Estimates, from a fitted model

Columns: ML-estimated cell parameter a [ångströms]; ML-estimated compression modulus [gigapascals]; ML-estimated volume per atom [Å³ per atom]; ML-estimated formation enthalpy [eV atom⁻¹]
KSmTe2 (space group R-3m, #166) 4.538, 28.6, 36.2, -1.60
NaTi4LaNi2O12 (space group I4/mcm) 6.76, 186, 10.79, -2.89
Ir2S15V15 (space group Pm-3m, #221) 6.47, 109, 15.17, -1.06
CdBiOF (space group P4/nmm) 3.844, 68, 18.08, -1.51
La0.05Lu0.95PdBi (space group F-43m, #216) 6.73, 94, 23.8, -0.95